Estimates for ideal, clean interfaces

P4/mbm YB4(001) on I4/mmm TaNi2(001) / estimated r²SCAN+rVV10 / work of separation: 3.99 J/m²
cubic LaRu2(111) on a high-temperature hexagonal BaAl2O4(0001) substrate / estimated r²SCAN+rVV10 (remark: this method failed a lab check: work of separation) / work of separation: 2.28 J/m²
P63/mmc Ta2AlC(0001) on Pnma Ru2Si(010) / estimated r²SCAN+rVV10 / work of separation: 5.89 J/m²
hexagonal BaAg5(10-10) on an orthorhombic CrB(010) substrate / estimated r²SCAN+rVV10 / work of separation: 1.99 J/m²
hexagonal Hf(0001) on a trigonal Ge2As2Te5(0001) substrate / estimated r²SCAN+rVV10 (remark: this method failed a lab check: work of separation) / work of separation: 2.09 J/m²
orthorhombic GeSe(001) on a cubic CdTe(110) substrate / estimated r²SCAN+rVV10 / work of separation: 0.24 J/m²
H-phase Ti2AlN(0001) on a cubic HfW2(110) substrate / estimated r²SCAN+rVV10 / work of separation: 4.46 J/m²
tetragonal Ta2Si(112) on a cubic LaNi2(111) substrate / estimated r²SCAN+rVV10 / work of separation: 3.36 J/m²
P-4m2 InGaSb2(100) [zincblende (110)] on R-3m AgInO2(01-12) / estimated r²SCAN+rVV10 / work of separation: 0.67 J/m²
C49 ZrSi2(010) on a cubic pyrochlore Ca2Ta2O7(100) substrate / estimated r²SCAN+rVV10 (remark: this method failed a lab check: work of separation) / work of separation: 1.61 J/m²
α-Ge3N4(10-10) on a tetragonal InGaAs2(112) [zincblende (110)] substrate / estimated r²SCAN+rVV10 / work of separation: 1.62 J/m²
hexagonal MoS2(0001) on a tetragonal ZnSiAs2(101) substrate / estimated r²SCAN+rVV10 / work of separation: 0.22 J/m²
orthorhombic Fe3Al2Si4(010) on a NiAs-type RhTe(10-10) substrate / estimated r²SCAN+rVV10 / work of separation: 2.38 J/m²
P42/mnm TaO2(110) on P42/nmc ZrO2(001) / estimated r²SCAN+rVV10 (remark: this method failed a lab check: work of separation) / work of separation: 1.89 J/m²
Fm-3m LaMg3(100) on Fd-3m ZrMo2(110) / estimated r²SCAN+rVV10 / work of separation: 2.68 J/m²
TiAl3-type NbGa3(112) on a monoclinic Sr2B2O5(001) substrate / estimated r²SCAN+rVV10 (remark: this method failed a lab check: work of separation) / work of separation: 0.92 J/m²
bct In(001) on a hexagonal NbB2(10-11) substrate / estimated r²SCAN+rVV10 / work of separation: 1.57 J/m²
cubic Ir(111) on an orthorhombic K2S3(010) substrate / estimated r²SCAN+rVV10 (remark: this method failed a lab check: work of separation) / work of separation: 2.07 J/m²
tetragonal BaMoO4(001) on an orthorhombic Sr3P4(110) substrate / estimated r²SCAN+rVV10 / work of separation: 0.85 J/m²
tetragonal Ta5Ge3(110) on a tetragonal Ta2Ni(110) substrate / estimated r²SCAN+rVV10 / work of separation: 5.05 J/m²
cubic ZrRh3(111) on a body-centered cubic Nb(110) substrate / estimated r²SCAN+rVV10 / work of separation: 4.85 J/m²
Ru(0001) on Ti-ended Ti3SiC2(0001) (312 MAX structure) / estimated r²SCAN+rVV10 (remark: this method has passed no lab check, and failed one on pairs that react) / work of separation: 5.56 J/m²
tetragonal HfSiS(001) on a cubic ZrIr3(110) substrate / estimated r²SCAN+rVV10 / work of separation: 2.14 J/m²
face-centered cubic Au(100) on a cubic Co2MnSi(110) substrate / estimated r²SCAN+rVV10 / work of separation: 2.98 J/m²
P63mc AlN(10-10) on I4/mmm Rb2CaH4(001) / estimated r²SCAN+rVV10 / work of separation: 0.62 J/m²
trigonal TiSe2(0001) on a rhombohedral KErS2(0001) substrate / estimated r²SCAN+rVV10 (remark: this method failed a lab check: work of separation) / work of separation: 0.33 J/m²
hexagonal Ho(10-10) on a B2 NdCd(110) substrate / estimated r²SCAN+rVV10 / work of separation: 2.16 J/m²
monoclinic NbAs2(10-1) on a trigonal CaSb2O6(11-20) substrate / estimated r²SCAN+rVV10 (remark: this method failed a lab check: work of separation) / work of separation: 1.19 J/m²
hexagonal TlInS2(10-12) on a trigonal Si3N4(10-10) substrate / estimated r²SCAN+rVV10 / work of separation: 1.24 J/m²
body-centered cubic W(100) on a hexagonal AlN(10-10) substrate / estimated r²SCAN+rVV10 (remark: this method failed a lab check: work of separation) / work of separation: 3.2 J/m²
Fm-3m Pt(100) on Im-3m K(100) / estimated r²SCAN+rVV10 / work of separation: 1.95 J/m²
P63/mmc Ru(10-10) on Immm V3B4(110) / estimated r²SCAN+rVV10 / work of separation: 5.29 J/m²